## Pm-3m AuZn(110) on R3c BiFeO3(11-20)
ML-r2SCAN+rVV10 with HSE06 band edges results
remark: this method failed a lab check
n-type SBH: 1.09 eV

## P63/mmc Ta4AlC3(0001) on P-4m2 Ga2AsP(001) [zincblende (100)]
ML-r2SCAN+rVV10 with HSE06 band edges results
remark: this method failed a lab check
n-type SBH: 1.00 eV

## Al(111) [Fm-3m]/MgTi2O5(001) [Cmcm] Schottky contact
ML-r2SCAN+rVV10 with HSE06 band edges results
remark: this method failed a lab check
n-type SBH: 0.56 eV

## RuAl(110) [Pm-3m]/Cu3NbS4(110) [P-43m] Schottky contact
ML-r2SCAN+rVV10 with HSE06 band edges results
remark: this method failed a lab check
n-type SBH: 1.01 eV

## PtGe(011) [Pnma]/Ca3AsN(100) [Pnma] Schottky contact
ML-r2SCAN+rVV10 with HSE06 band edges results
remark: this method failed a lab check
n-type SBH: 1.12 eV

## Fm-3m Co(110) on P4/nmm LaSF(001)
ML-r2SCAN+rVV10 with HSE06 band edges results
remark: this method failed a lab check
n-type SBH: -0.12 eV

## NbAu2(11-20) [P6/mmm]/InGaP2(001) [P-4m2] [zincblende (100)] Schottky contact
ML-r2SCAN+rVV10 with HSE06 band edges results
remark: this method failed a lab check
n-type SBH: 0.98 eV

## HfN(100) [Fm-3m]/CeO2(110) [Fm-3m] Schottky contact
ML-r2SCAN+rVV10 with HSE06 band edges results
remark: this method failed a lab check
n-type SBH: 0.79 eV

## SrRuO3(010) [Pnma]/KNdS2(10-14) [R-3m] Schottky contact
ML-r2SCAN+rVV10 with HSE06 band edges results
remark: this method failed a lab check; 4f levels left out
n-type SBH: 1.74 eV

## Fm-3m Cu(110) on R3m GeTe(11-20)
ML-r2SCAN+rVV10 with HSE06 band edges results
remark: this method failed a lab check
n-type SBH: 0.56 eV

## V2C(110) [Pbcn]/Rb2O(111) [Fm-3m] Schottky contact, fit 2
ML-r2SCAN+rVV10 with HSE06 band edges results
remark: this method failed a lab check
n-type SBH: 1.05 eV

## Mo2N(001) [I4_1/amd]/Bi2Te2Se(0001) [R-3m] Schottky contact
ML-r2SCAN+rVV10 with HSE06 band edges results
remark: this method failed a lab check
n-type SBH: -0.83 eV